Estimated by a model fitted to DFT

| formula | symmetry | system | method | migration barrier [eV] |
|---|---|---|---|---|
| SiC | F-43m | Co migration by the interstitial mechanism, 3C, charge 0 | ML-predicted r2SCAN meta-GGA | 1.81 |
| β-Ga<sub>2</sub>O<sub>3</sub> | - | W<sub>i</sub> diffusion, 2+ charge state | surrogate r2SCAN meta-GGA | 1.14 |